Neural-network predictions for real and hypothetical materials

[ML-HSE06 on a learned potential's paths] Er2Te4O11 (space group C2/c), migration of the O vacancy, ion charge: -2, path: the easiest: migration barrier = 0.6 eV
[ML-r2SCAN on a learned potential's paths] MoZn3O6 (space group Pa-3), migration of the O vacancy, ion charge: -2, path: the easiest: migration barrier = 0.8 eV
[ML-HSE06 on a learned potential's paths] FeSi16C15 (space group P3m1), Fe migration by the vacancy mechanism, charge: 2, path: the easiest: migration barrier = 2.8 eV
[ML-r2SCAN+rVV10 on a learned potential's paths] Ca3N4 (space group P2), migration of the Ca vacancy, path: the easiest: migration barrier = 1.0 eV
[ML-r2SCAN on a learned potential's paths] Ga2BaGeS6 (space group P3), Ba(i) diffusion, ion charge: 1, path: the easiest: migration barrier = 0.9 eV
[ML-HSE06 on a learned potential's paths] P2O5 (space group P21/m), O migration by the vacancy mechanism, charge: -2, path: the easiest: migration barrier = 0.9 eV
[ML-r2SCAN+rVV10 on a learned potential's paths] In4Po3 (space group Pnnm), Po(i) diffusion, path: the easiest: migration barrier = 0.5 eV
[ML-r2SCAN on a learned potential's paths] BeF2 (space group Fm-3m), migration of the Be vacancy, ion charge: 2, path: the easiest: migration barrier = 1.2 eV
[ML-r2SCAN on a learned potential's paths] BeY2C2 (space group I4/mmm), migration of the C vacancy, path: the easiest: migration barrier = 2.2 eV
[ML-r2SCAN on a learned potential's paths] BeCN2 (space group I-42d), Be(i) diffusion, ion charge: 2, path: the easiest: migration barrier = 0.4 eV
[ML-r2SCAN on a learned potential's paths] TaGaO4 (space group P2/c), migration of the O vacancy, ion charge: -2, path: the easiest: migration barrier = 1.4 eV
[ML-HSE06 on a learned potential's paths] Ti6Sr2O13 (space group C2/m), migration of the Sr vacancy, ion charge: 2, path: the easiest: migration barrier = 2.4 eV
[ML-r2SCAN on a learned potential's paths] AlAs (space group F-43m), Al(i) diffusion, ion charge: 3, path: the easiest: migration barrier = 1.2 eV
[ML-r2SCAN on a learned potential's paths] Mn13Mo4 (space group C2/m), migration of the Mn vacancy, path: the easiest: migration barrier = 0.9 eV
[ML-r2SCAN on a learned potential's paths] Sr3SiO5 (space group I4/mcm), migration of the Sr vacancy, ion charge: 2, path: the easiest: migration barrier = 1.3 eV
[ML-r2SCAN+rVV10 on a learned potential's paths] Ra2Rb4FrAs3 (space group P-1), migration of the Fr vacancy, ion charge: 1, path: the easiest: migration barrier = 0.7 eV